Surrogate-model predictions for materials that may not exist (not calculations)

the Nd-Ir-Ag compound Nd₂IrAg in P2₁/m was studied in ML-r²SCAN, where its plasma frequency equals 3.66 eV. Within ML-r2SCAN+rVV10, a cubic NdSb(100)/cubic PaN(111) stack (remark: this method failed a lab check) is found to have a work of separation of 2.02 J/m². amorphous Si33Ge32Ca35 was studied in ML-r2SCAN with HSE06's shift (remark: a learned potential made the glass; this method failed a lab check), where its predicted Tauc gap equals 1.68 eV. Within ML-HSE06, MgHgSi₂Sb₄ in I4̄ is found to have a predicted band gap of 0.97 eV. Within ML-HSE06+SOC, the In₀.₃₁₂₅Ga₀.₆₈₇₅As–GaP heterointerface, coherently strained to (001)-oriented Al₀.₅Ga₀.₅P (remark: this method failed a lab check) is found to have an electron barrier from the first layer into the second of 0.39 eV. PtTe₂ monolayer contacted by TaC(100) was studied in ML-r2SCAN+rVV10, where its unrelaxed work of separation equals 0.96 J/m². Within ML-r2SCAN+rVV10, a cubic Au(111)/cubic CdO(100) stack (remark: this method failed a lab check) is found to have a work of separation of 1.13 J/m². Pb₃Ta/amorphous Al₂O₃ was studied in ML-r²SCAN (remark: a learned potential made the glass; this method failed a lab check), where its effective work function equals 4.17 eV. A (023)-oriented surface of gallium silicide (Ga₃Si) in Cmcm was studied in ML-r²SCAN, where its surface energy equals 0.60 J/m2. Within ML-HSE06+SOC, the GaAs₀.₄₃₇₅Sb₀.₅₆₂₅–In₀.₆₈₇₅Al₀.₁₂₅Ga₀.₁₈₇₅P heterointerface, coherently strained to (001)-oriented GaAs (remark: this method failed a lab check) is found to have an electron barrier from the first layer into the second of -0.08 eV. Within ML-r²SCAN, Cs₃Hf₄C₂N₉ in Cmc2₁ is found to have a hole mass of 3.4 m_e. Within ML-r²SCAN, Ca4Ga4SnN2O16 in Pnma is found to have an electronic permittivity of 3.27.